Formula; Space group; Method; Remark; Result
Ba2InBiAs; Cmm2; ML-r2SCAN+rVV10; -; net moment 0.00 μB per atom
Sr2(S2O5)(SO3); P-1, triclinic; ML-DFT (r2SCAN); -; mean sound speed 2.5 km/s
Ba8YScGe3S17; Cmc21, orthorhombic; ML-hybrid DFT (HSE06); -; estimated least direct gap with spin-orbit coupling 3.0 eV
R-3m Ba3P2O8(01-15) on C2/m Zn2V2O7(021); -; ML-r2SCAN+rVV10; -; shortest distance across 2.0 Å
Sr3MgGeN4; Pnna, orthorhombic; ML-DFT (r2SCAN); -; mean phonon frequency 301 cm-1
TlCa2PuCl8; R3; ML-r2SCAN+rVV10 shifted to the HSE06 gap; -; estimated onset above band gap 1.69 eV
MnRu3Si2; P4/mmm, tetragonal; ML-DFT (r2SCAN); -; states at the Fermi level 0.38 per eV per atom
Fe3Cu3Sc2; Pmmm, orthorhombic; ML-DFT (r2SCAN); -; largest atomic moment 2.7 μB
Pu2Br8F; C2/m, monoclinic; ML-r2SCAN+rVV10; -; formation energy with spin-orbit coupling -1.7 eV/atom
LiBa4Si4N8F; R-3, rhombohedral; ML-DFT (r2SCAN); -; hole Frohlich coupling 4
RbH22C9N15O13; P-1; ML-r2SCAN+rVV10; -; elastic constant (C44) 10 GPa
NiBi2 on a SiGe(100) substrate; -; ML-r2SCAN with HSE06 band edges; this method failed a lab check; hole barrier 0.3 eV